Machine-learning estimates, not calculations

compound & theory & remark & work of separation W_sep [J/m²] \\
\hline
film of tetragonal V3B2(100) on trigonal CaIr2P2(0001) & ML-r2SCAN+rVV10 & this method failed a lab check: work of separation & 4.11 \\
C2/m Ga2O3(100) on I41/amd ThCl4(001) & ML-r2SCAN+rVV10 & - & 0.43 \\
P-3m1 Ni2In3(0001) on Pm-3m SrHg(100) & ML-r2SCAN+rVV10 & - & 1.97 \\
P63/mmc Sm(0001) on Im-3m Nb(111) & ML-r2SCAN+rVV10 & - & 3.04 \\
I4/mmm Y2BiO2(103) on Fm-3m LaN(100) & ML-r2SCAN+rVV10 & this method failed a lab check: work of separation & 0.95 \\
film of cubic PbS(100) on brownmillerite Ba2In2O5(100) & ML-r2SCAN+rVV10 & - & 0.97 \\
film of orthorhombic CaTi2O4(021) on bcc Li(110) & ML-r2SCAN+rVV10 & - & 2.15 \\
film of cubic Co2MnSi(110) on orthorhombic Cr3C2(100) & ML-r2SCAN+rVV10 & - & 4.32 \\
Fm-3m Yb(111) on I4/mcm Ta2Si(101) & ML-r2SCAN+rVV10 & - & 2.31 \\
film of L12 CuAu3(110) on fcc Pt(110) & ML-r2SCAN+rVV10 & - & 4.12 \\
film of hexagonal Ti(0001) on orthorhombic Pd3Te2(021) & ML-r2SCAN+rVV10 & - & 3.69 \\
Fe(110) deposited on SnO2(100) & ML-r2SCAN+rVV10 & this method failed a lab check: a work of adhesion's change between two substrates & 2.99 \\
film of rhombohedral NaHoS2(0001) on hexagonal InGaO3(10-10) & ML-r2SCAN+rVV10 & - & 0.7 \\
film of orthorhombic NiGe(001) on TiO2(101) [I4_1/amd] & ML-r2SCAN+rVV10 & this method failed a lab check: work of separation & 0.62 \\
Pm-3m Ba3SnO(100) on Im-3m Li(100) & ML-r2SCAN+rVV10 & - & 1.09 \\
film of hexagonal Tb(10-11) on trigonal MgCl2(0001) & ML-r2SCAN+rVV10 & this method failed a lab check: work of separation & 0.46 \\
film of orthorhombic CaTi2O4(001) on hexagonal Zr(10-11) & ML-r2SCAN+rVV10 & - & 2.75 \\
film of cubic LuMg(110) on TiO2(101) [I4_1/amd] & ML-r2SCAN+rVV10 & this method failed a lab check: work of separation & 2.54 \\
film of cubic CoGa(110) on rhombohedral PdCoO2(0001) & ML-r2SCAN+rVV10 & - & 4.52 \\
film of fcc Au(111) on orthorhombic ScGe(001) & ML-r2SCAN+rVV10 & - & 2.31 \\
film of TaN(10-10) [P-62m] on cubic ScAl3(111) & ML-r2SCAN+rVV10 & - & 4.21 \\
film of cubic LaRu2(110) on γ-Sr2GeSe4(010) & ML-r2SCAN+rVV10 & this method failed a lab check: work of separation & 1.36 \\
film of rhombohedral La4Ti3O12(0001) on trigonal SrMg2Sb2(0001) & ML-r2SCAN+rVV10 & - & 0.94 \\
film of hexagonal PdTe(10-11) on tetragonal YSi2(001) & ML-r2SCAN+rVV10 & - & 1.92 \\